Learned estimates of DFT results

ML-r2SCAN+rVV10 run on Li3IrNi4Cd4In4 in P4/mmm, (114) surface finished: surface energy = 1.17 J/m²
ML-DFT-r2SCAN run on Dy(OH)2Br in P21/m, #11 finished: hole mass = 1.21 m_e
ML-r2SCAN+rVV10 run on two-layer HfZrS6 (remark: this method failed a lab check) finished: work of separation = 0.325 J/m²
an ML model of a learned potential run on melt-quenched amorphous Se0.6Sb0.37As0.03 finished: density = 5.13 g/cm³
ML-r2SCAN+rVV10 run on bilayer GeSe2 (remark: this method failed a lab check) finished: work of separation = 0.262 J/m²
ML-r2SCAN+rVV10 run on PtSbSe4 in P2/m, #10 finished: plasma frequency = 2.59 eV
ML-r2SCAN+rVV10 with HSE06 band edges run on C2SiS6 in C2/m, #12, V_C center (remark: further charges may be stable) finished: transition level above valence band (+1/0) = 0.33 eV
ML-DFT-r2SCAN run on CaNi2Si3 in Cmcm, (110) surface finished: work function = 3.61 eV
ML-DFT-r2SCAN run on amorphous In46Hf30Sn20W4 oxide (remark: a learned potential made the glass) finished: static dielectric constant = 16.9
ML-DFT-r2SCAN run on Th2Rh5Ag in Pbam, #55 finished: plasma frequency = 3.75 eV
ML-DFT-r2SCAN run on Sr3Zr2O7 in I4/mmm, #139, (110) face finished: surface energy = 1.07 J/m²
ML-r2SCAN+rVV10 run on melt-quenched amorphous AlYOx (Al:Y = 89:11) (remark: a learned potential made the glass) finished: formation energy = -3.31 eV/atom
ML-DFT-r2SCAN run on GdTiF7 in Fm-3m, #225 finished: mean electron effective mass = 11.2 electron masses
ML-DFT-r2SCAN run on Rb2ZrO3 in Cmc21 (remark: without LO-TO splitting) finished: highest zone-center phonon frequency = 727 cm⁻¹
ML-DFT-r2SCAN run on Sr5GeP2 in Pna21 finished: shear modulus = 21.9 GPa
ML-HSE06 + SOC run on interface of Zn0.5Cd0.5Se with In0.1875Al0.8125Sb, (001) orientation, at the in-plane lattice constant of CdTe (remark: this method failed a lab check) finished: hole barrier from the first layer into the second = -0.82 eV